1. Si/Si1−xGex (x = 0.84375) heterojunction grown on Si(110): ML-HSE06 + spin-orbit coupling (remark: this method failed a lab check) conduction-band offset (Si0.15625Ge0.84375 minus Si) 0.14 eV